Estimates for ideal, clean interfaces

[estimated r²SCAN+rVV10] I4/mmm Rb2HgO2(001)/Fm-3m BaS(100) interface: W_sep = 0.25 J/m^2
[estimated r²SCAN+rVV10] P-3m1 Ta2C(0001) on Pm-3m SrMg(111): W_sep = 2.66 J/m^2
[estimated r²SCAN+rVV10] P4132 Ta3Al2C(110) on Fm-3m Co2FeAl(110): W_sep = 3.84 J/m^2
[estimated r²SCAN+rVV10] I4/mcm TiSb2(112) on P-62m Pd2Si(0001): W_sep = 2.24 J/m^2